# Learned estimates of DFT results for materials that may not exist (not calculations)

When SnY₇Zn₂ (I4/mmm, tetragonal) is calculated with ML-r2SCAN, the absorption cross section per unit volume of a small sphere in water from 400 to 700 nm is 22 μm²/μm³.

We ran ML-r²SCAN+U on CaO₆Sn₃ (Cmmm, orthorhombic) and found that its absorption cross section per unit volume of a small sphere in water from 400 to 700 nm is 5.9 μm²/μm³.